crystal; symmetry; system; functional; ΔEf [eV]
InAlS2; P3m1; neutral S vacancy, S-rich; ML-DFT (r2SCAN); 2.95